Predictions of a model fitted to DFT for real and hypothetical materials:

cubic SF7B [P213]
functional: ML-DFT (r2SCAN)
predicted electronic band gap: 6.47 eV

triclinic Pd10Cu5YCa2 [P1]
functional: ML-DFT-PBEsol
electron-phonon resistivity at 300 K: 12.3 μΩ cm

Pd [Fm-3m], dilute Co solute
functional: ML-DFT (r2SCAN)
enthalpy of dissolution of the solute from its elemental form: -0.13 eV

CdTe/Hg0.5Zn0.0625Mg0.4375Te on CdTe(001)
functional: ML-HSE06 + spin-orbit coupling
remark: this method failed a lab check
band offset VBM(CdTe) − VBM(Hg0.5Zn0.0625Mg0.4375Te): 0.00 eV

interface of Ca0.5Pb0.5SnO3 with SrZr0.5Ge0.5O3, (001) orientation, at the in-plane lattice constant of YInO3
functional: an ML model of a dielectric-dependent hybrid + spin-orbit coupling
remark: this method failed a lab check
band offset VBM(Ca0.5Pb0.5SnO3) − VBM(SrZr0.5Ge0.5O3): 1.04 eV

monoclinic Zr2Na3ClO6 [Cm]
functional: ML-DFT (r2SCAN)
formation energy per atom: -2.65 eV atom⁻¹

orthorhombic Rb14K9Cs7HBr29 [I212121]
functional: ML-hybrid DFT (HSE06)
predicted electronic band gap: 4.69 eV

film of AlGaAs2(112) [zincblende (110)] on ZnGeN2(100)
functional: ML-r2SCAN+rVV10 with HSE06 band edges
band offset VBM(AlGaAs2) − VBM(ZnGeN2): 1.29 eV

a-Ti0.8La0.2O1.9/Ga2AsP
functional: ML-r2SCAN with hybrid band edges
remark: a learned potential made the glass; this method failed a lab check
electron barrier height: 0.43 eV

amorphous Ge5S87Sb8
functional: ML-r2SCAN+rVV10
remark: a learned potential made the glass
density: 2.49 g/cm3

orthorhombic TbKOF2 [Pnma]
functional: ML-DFT (r2SCAN)
electronic part of the relative permittivity at the r²SCAN level: 2.58

ZnSe/ZnSe0.8125Te0.1875 on InP(001)
functional: ML-HSE06 + spin-orbit coupling
remark: this method failed a lab check
band offset CBM(ZnSe0.8125Te0.1875) − CBM(ZnSe): 0.07 eV